Estimates for ideal, clean interfaces

Compound & Theory & Remark & Work of separation W$_{sep}$ [J/m2] \\
\hline
Ir$_{2}$Si (001) (Pnma)/Sc$_{2}$C (01-11) (P-3m1) junction & ML-estimated r²SCAN+rVV10 & - & 3.9 \\
Y$_{2}$Ge$_{2}$O$_{7}$ (001) (P4$_{3}$2$_{1}$2)/ScAlN$_{2}$ (010) (Pmc2$_{1}$) [wurtzite (10-10)] junction & ML-estimated r²SCAN+rVV10 & - & 2 \\
P-31m Ta2N(10-10) on Pnma BaCl2(001) & ML-estimated r²SCAN+rVV10 & this method failed a lab check: work of separation & 0.8 \\
Ir$_{3}$Si (001) (I4/mcm)/Pt$_{2}$Si$_{3}$ (10-10) (P6$_{3}$/mmc) junction & ML-estimated r²SCAN+rVV10 & - & 4.1 \\